Machine-learning estimates, not calculations

ML-HSE06 predicts that a complex of interstitial Ni and a single Ni interstitial at nearest-neighbour separation in 3C-SiC (space group F-43m) has a neutral complex dissociation energy of 0.44 eV.